Learned estimates of DFT results for materials that may not exist (not simulated directly)

With ML-r²SCAN, we obtain for amorphous As57Sr34Y9 oxynitride with 36% N (remark: a learned potential made the glass) a formation energy per atom of -1.90 eV/atom.

With ML-r2SCAN+D3, we obtain for Te43Si37Sb20 glass (remark: a learned potential made the glass) a formation energy per atom of 0.06 eV/atom.